Ag₂GeO₃ (001) (P2₁2₁2₁) on a BaNiO₃ (11-20) (P6₃/mmc) substrate / ML-r²SCAN+rVV10 with HSE06 band edges / valence band offset (film relative to the substrate) 1.31 eV